Machine-learning estimates, not calculations

When I4/mmm Cs2HgO2(001) on R-3m CuCrO2(1-102) is calculated with ML-predicted r2SCAN+rVV10, the interface separation energy is 0.44 J/m².
We ran ML-predicted r2SCAN+rVV10 on F-43m ZnSe(111)A on P63mc ZnS(0001)A and found that its interface separation energy is 1.18 J/m².
When TiAl(001) on TmTl(111) is calculated with ML-predicted r2SCAN+rVV10, the interface separation energy is 2.83 J/m².
We ran ML-predicted r2SCAN+rVV10 on Ni(001) in contact with C54-type TiSi2(001) (remark: this method has passed no lab check, and failed one on pairs that react) and found that its work of interfacial separation per unit area is 5.1 J/m².